These calculated values have been blurred a little, so none is exact

2H-AlN, V_Al vacancy beside a Zn_Al substitution by approximate HSE06 (remark: Zn_Al–v_Al can rearrange into a lower defect) => energy of the -2/-3 transition below the conduction band bottom 2.04 eV
zinc-blende GaAs, Sn on Ga's site next to a vacancy of As by approximate HSE06 (remark: Sn_Ga–v_As can rearrange into a lower defect) => ε(+2/0) measured down from the conduction band edge 0.83 eV
zinc-blende GaSb, Ga monovacancy next to the Zn_Ga substitutional defect by approximate HSE06 (remark: the host may rearrange around Zn_Ga–v_Ga(0)) => ε(0/-2) measured down from the conduction band edge 0.91 eV
bulk 2H-WS2, V_W defect paired with substitutional Nb on the W site at nearest-neighbour distance by approximate HSE06 (remark: Nb_W–v_W(-3) may not be converged) => depth of the -2/-3 level below the CBM 0.31 eV
crystalline InGaZnO4, with Ga and Zn ordered in rows, complex of a Si_Ga substitution and a Zn atom occupying a Ga site by approximate HSE06 => charge transition level (+1/0) below the conduction band minimum 2.14 eV
zircon-type ZrSiO4, Si vacancy by approximate HSE06 (remark: the host may rearrange around v_Si(-1); v_Si can rearrange into a lower defect) => CBM-referenced depth of ε(-1/-4) 3.44 eV
bulk 2H-WSe2, Ta occupying one W site and the V_W defect on neighbouring sites by approximate HSE06 (remark: at or just beyond a band edge in HSE06) => ε(+1/0) measured down from the conduction band edge 1.53 eV
A-type La2O3, empty La lattice site and Si substituting for La on neighbouring sites by approximate HSE06 (remark: the host may rearrange around Si_La–v_La(-4); Si_La–v_La(-4) may not be converged; Si_La–v_La can rearrange into a lower defect) => -2/-4 level below the conduction band minimum 0.31 eV
monoclinic HfO2 (P21/c), Sr_Hf-H_i pair by approximate HSE06 (remark: the host may rearrange around Sr_Hf–H_i(+1)) => ε(+1/-1) measured down from the conduction band edge 4.22 eV
β-Ga2O3, one Li atom in place of a host Ga atom and the Cl-on-O substitution on neighbouring sites by approximate HSE06 (remark: the host may rearrange around Cl_O–Li_Ga(+2)) => energy of the +2/+1 transition below the conduction band bottom 3.29 eV
β-Si3N4, Mg in place of one Si atom by approximate HSE06 => ε(-1/-2) measured down from the conduction band edge 4.97 eV
α-Al2O3 (R-3c), C_O substitution paired with a H atom at an interstitial site by approximate HSE06 (remark: the host may rearrange around C_O–H_i(-3)) => depth of the -1/-3 level below the CBM 0.06 eV
3C-SiC, complex of the C vacancy and interstitial H by approximate HSE06 => depth of the +1/0 level below the CBM 0.09 eV